# Neural-network predictions for possibly hypothetical materials (not calculations)

Within ML-r2SCAN, HfV2O7 [Pa-3] is found to have an effective mass of the electron polaron of 1.93 m_0.